Estimates for ideal, clean interfaces

ML-r2SCAN+rVV10 predicts that B1 LiF(100) on top of tetragonal MnF2(100) has a work of separation of 0.45 J/m². ML-r2SCAN+rVV10 predicts that tetragonal Ni3P(100) on top of tetragonal HgI2(001) (remark: this method failed a lab check: work of separation) has a work of separation of 1.09 J/m². ML-r2SCAN+rVV10 predicts that trigonal Ti3O(10-11) on top of cubic ZnTe(110) (remark: this method failed a lab check: work of separation) has a work of separation of 2.05 J/m². ML-r2SCAN+rVV10 predicts that Bi2O3(−101) covered by Hf(0001) (remark: this method failed a lab check: a work of adhesion's change between two substrates) has a work of separation of 3.01 J/m².